All results below come from a machine-learned surrogate that estimates what the named method would give; none is a calculation or measurement. Some random noise has been added.

For a vacancy of Ti next to As on O's site in anatase TiO2 (I41/amd), the binding energy Eb (neutral pair from neutral constituents, isolated defects minus complex) at the ML-HSE06 level of theory is 6.32 eV.
Applied to Zr-terminated Zr2SnC(0001) (211 MAX structure) coated with Pb(111), with Ti impurities at 4.4e14 cm⁻² at the boundary (remark: this method has passed no lab check, and failed one on pairs that react), ML-r2SCAN+rVV10 gives the relaxed interfacial work of separation as about 3.1 J m-2.
What does ML-HSE06 give for the binding energy (> 0 is attractive) for neutral pair from neutral constituents of the $\mathrm{N_{i}}$–$\mathrm{Sr_{Ge}}$ pair in diamond-cubic Ge? about 2.0 eV.
For Tl(0001)/W2C(111) (ζ-Fe2N structure) with Mg at an areal density of 13.6 nm^-2 between film and substrate (remark: this method has passed no lab check, and failed one on pairs that react), the relaxed separation work (lower of the values for leaving the impurity on the film or on the substrate) at the ML-r2SCAN+rVV10 level of theory is 1.4 J m-2.
Within ML-HSE06, the binding energy of the complex for neutral defects (positive if bound) for Se substituting for O paired with Zn substituting for Ge in α-quartz GeO2 comes to about 2.68 eV.
For the segregation energy per atom (most stable interface position minus a position inside the semiconductor) of the S_Si substitutional defect at the interface between Sr (fcc) and Si(111) (remark: an idealized interface), ML-r2SCAN yields -1.9 eV.
ML-r2SCAN puts the best-site segregation energy for Zr at an interstitial site at the interface of PdH on Si(111) (remark: an idealized interface) at -3.55 eV.
The segregation energy (best interface site versus semiconductor bulk, negative values favour pile-up) that ML-r2SCAN assigns to interstitial Ni sitting between the ScNiSi film and the Si(001) surface (remark: an idealized interface) is about -1.4 eV.
The predicted binding energy (positive if they attract) (between neutral defects) for a pair made of Sc in an interstitial position and Al in an interstitial position (Sc_i–Al_i) in ceria (CeO2), using ML-HSE06, is 0.64 eV.
This section concerns Cu(111) on TiO2(110) (rutile structure) with a sheet density of 1.2e15 B atoms per cm² where the two meet (remark: not checked against measurements), whose impurity-modified work of separation in ML-r2SCAN is 0.8 J m-2.
